# Surrogate-model predictions for materials that may not exist

Si₀.₇₃Ti₀.₂₇O₁.₀₈₅N₀.₆₁ glass | ML-r2SCAN (remark: a learned potential made the glass) | predicted electronic band gap taking tail states into account 1.94 eV
Fe(110) on top of paratellurite-structured TeO₂(101) | ML-r²SCAN+rVV10 with HSE06 band edges | electron injection barrier 1.82 eV
51.1SiO₂–42.6GeO₂–6.4In₂O₃ glass (mol%) | ML-r²SCAN+rVV10 (remark: a learned potential made the glass) | density ρ 3.28 g cm⁻³
ordered Ga₀.₅Al₀.₅N in Pmc2₁, Te_Ga, at the chemical potential limit most favorable to the defect | ML-r²SCAN with HSE06 band edges (remark: further charges may be stable) | E_form (EF at midgap) 5.94 eV